ScSe<sub>2</sub> (C2/m), substitutional Hg impurity at the Se site (Hg<sub>Se</sub>)
functional: ML-r2SCAN with HSE06 band edges
remark: further charges may be stable
(+/0) thermodynamic transition level above the valence band edge: 0.63 eV

chalcopyrite-ordered In<sub>0.5</sub>Ga<sub>0.5</sub>As, substitutional Sn impurity at the In site (Sn<sub>In</sub>)
functional: ML-r2SCAN+rVV10 with HSE06 band edges
remark: further charges may be stable
(+/0) thermodynamic transition level above the valence band edge: 0.83 eV

ZrZn<sub>9</sub>AgPd (P-6)
functional: ML-DFT-r2SCAN
modulus of rigidity (G): 42.8 GPa

FeAl<sub>2</sub> (Fm-3m)
functional: ML-DFT-r2SCAN
intrinsic resistivity at 300 K: 34.3 uOhm cm

ordered Bi<sub>3</sub>Sb<sub>3.5</sub>P<sub>0.5</sub> (R3m)
functional: ML-r2SCAN+rVV10, quasi-harmonic to first order
r²SCAN orientation-averaged coefficient of linear thermal expansion at 300 K: 12.2 ppm/°C

Sr3Ta6Si4O26 (P-62m), Cl on O's site
functional: ML-DFT-HSE06
remark: further charges may be stable
(+/0) thermodynamic transition level above the valence band edge: 4.69 eV

K<sub>0.5</sub>Ag<sub>0.5</sub>NbO<sub>3</sub>/LaInO<sub>3</sub>, pseudomorphic on KNbO<sub>3</sub>(001)
functional: an ML model of a dielectric-dependent hybrid with spin–orbit coupling
remark: this method failed a lab check
valence band offset ΔE<sub>v</sub> (positive if lower in LaInO<sub>3</sub>): 0.22 eV

YScTiNiRh12 (P4/mmm)
functional: ML-DFT-r2SCAN
E<sub>form</sub>: -0.46 eV atom⁻¹

Pb(111)/N-terminated TaN(11−21) (ε-TaN type) interface
functional: ML-r2SCAN+rVV10
remark: this method failed a lab check
interface separation energy: 1.20 J m⁻²

AlGaAs (Al content 43.75%)/In<sub>0.1875</sub>Ga<sub>0.8125</sub>As<sub>0.25</sub>P<sub>0.75</sub>, pseudomorphic on GaAs<sub>0.5625</sub>P<sub>0.4375</sub>(001)
functional: ML-HSE06 with spin–orbit coupling
remark: this method failed a lab check
valence band offset ΔE<sub>v</sub> (positive if lower in In<sub>0.1875</sub>Ga<sub>0.8125</sub>As<sub>0.25</sub>P<sub>0.75</sub>): 0.15 eV

La<sub>3</sub>GdO<sub>6</sub> (Cmc2<sub>1</sub>), substitutional N impurity at the O site (N<sub>O</sub>)
functional: ML-DFT-HSE06
remark: further charges may be stable
(0/−) thermodynamic transition level above the valence band edge: 2.26 eV

Zn<sub>6</sub>SiGe<sub>2</sub>Se<sub>12</sub> (F222), calculated at 300 K
functional: ML-DFT-r2SCAN
κ<sub>L</sub> (isotopically pure): 4.2 W m⁻¹ K⁻¹

TaPt<sub>2</sub>/Si(110) Schottky junction
functional: ML-r2SCAN with HSE06 band edges
remark: this method failed a lab check
barrier height Φ<sub>Bn</sub>: 0.65 eV

CuS<sub>2</sub>Br (P2<sub>1</sub>/c)
functional: ML-r2SCAN+rVV10
E<sub>form</sub>: -0.22 eV atom⁻¹

Cr<sub>3</sub>Si/AlP(110) Schottky junction
functional: ML-DFT-r2SCAN
interfacial energy per unit area (γ<sub>int</sub>): 2.08 J m⁻²

cubic AgBr(111) grown on orthorhombic PbZrO<sub>3</sub>(001)
functional: ML-r2SCAN+rVV10
remark: this method failed a lab check
work of separation per unit area: 0.90 J m⁻²